Estimated by a model fitted to DFT

formula	method	remark	ideal work of separation [J/m²]
Fm-3m Pb (111)/Fm-3m Mg<sub>2</sub>Si (110) interface	estimated r²SCAN+rVV10	this method failed a lab check: work of separation	1
MoB<sub>2</sub> (01−12) (rhombohedral MoB<sub>2</sub> type)–Zn (0001) interface	estimated r²SCAN+rVV10	this method has passed no lab check, and failed one on pairs that react	2.5
P6<sub>3</sub>/mmc Ru (0001)/I4/mmm Bi<sub>2</sub>O<sub>2</sub>Se (112) interface	estimated r²SCAN+rVV10	this method failed a lab check: work of separation	1.7
P2<sub>1</sub>/m MoTe<sub>2</sub> (001)/P4/mbm RbAlF<sub>4</sub> (100) interface	estimated r²SCAN+rVV10	this method failed a lab check: work of separation	0.2
I4/mcm Ta2Si(112) on P-421m BaSe3(100)	estimated r²SCAN+rVV10	this method failed a lab check: work of separation	2.5
I4<sub>1</sub>/a CaWO<sub>4</sub> (001)/I4/mmm Ba<sub>2</sub>SnO<sub>4</sub> (001) interface	estimated r²SCAN+rVV10	-	0.5
Pm-3m Ti<sub>3</sub>InN (111)/R-3m Ba<sub>3</sub>V<sub>2</sub>O<sub>8</sub> (0001) interface	estimated r²SCAN+rVV10	this method failed a lab check: work of separation	1.1
Pm-3m Ba<sub>3</sub>SnO (110)/P6<sub>3</sub>/mmc Mg (10-10) interface	estimated r²SCAN+rVV10	-	0.8
R-3m PtCoO<sub>2</sub> (0001)/Fm-3m Pt (110) interface	estimated r²SCAN+rVV10	-	4.9
P6/mmm ZrB<sub>2</sub> (11-20)/Pm-3m BaMoO<sub>3</sub> (100) interface	estimated r²SCAN+rVV10	-	2.8
P-3m1 ZrTe<sub>2</sub> (0001)/Pm-3m Ti<sub>3</sub>AlN (100) interface	estimated r²SCAN+rVV10	-	1
Fd-3m Bi<sub>2</sub>Ru<sub>2</sub>O<sub>7</sub> (111)/Imm2 Cu<sub>2</sub>GeTe<sub>3</sub> (101) interface	estimated r²SCAN+rVV10	-	1.3
Pm-3m ZrRh<sub>3</sub> (111)/Pm-3m TiRu (111) interface	estimated r²SCAN+rVV10	-	4.3
Fm-3m SrCl<sub>2</sub> (111)/C2/m In<sub>2</sub>Ge<sub>2</sub>O<sub>7</sub> (110) interface	estimated r²SCAN+rVV10	-	0.5
P6<sub>3</sub>/mmc Ti<sub>2</sub>GaC (10-10)/Pnma BaH<sub>2</sub> (011) interface	estimated r²SCAN+rVV10	this method failed a lab check: work of separation	1
Pnma TiSi(001) on Pnma BaCO3(001)	estimated r²SCAN+rVV10	this method failed a lab check: work of separation	1.3